Machine-learning estimates for real and hypothetical materials (not simulated directly).

Within ML-r²SCAN+rVV10, Fm-3m Ni(100) on P63/mmc MnSb(10-10) (remark: this method failed a lab check) is found to have a work of separation of 2.79 J/m².
I41md NbAs(101) on P4/n SrBr2(001) was studied in ML-r²SCAN+rVV10 (remark: this method failed a lab check), where its work of separation equals 0.69 J/m².
Within ML-r²SCAN+rVV10, I41/a BaMoO4 (001)/Pm-3m BaSnO3 (100) (remark: this method failed a lab check) is found to have a work of separation of 1.15 J/m².
Fm-3m SrF2 (110)/P4/nmm LaCuOS (001) was studied in ML-r²SCAN+rVV10 (remark: this method failed a lab check), where its work of separation equals 0.75 J/m².
Within ML-r²SCAN+rVV10, Im-3m W(110) on Cmc21 Ca3Ti2O7(100) (remark: this method failed a lab check) is found to have a work of separation of 1.57 J/m².
Fm-3m LiF (100)/P21/c CaTiSiO5 (100) was studied in ML-r²SCAN+rVV10 (remark: this method failed a lab check), where its work of separation equals 0.52 J/m².
Within ML-r²SCAN+rVV10, P-3m1 CaCd2P2 (0001)/Fm-3m BaS (100) (remark: this method failed a lab check) is found to have a work of separation of 0.64 J/m².
R-3m As (0001)/P-6m2 WC (11-20) was studied in ML-r²SCAN+rVV10 (remark: this method failed a lab check), where its work of separation equals 2.04 J/m².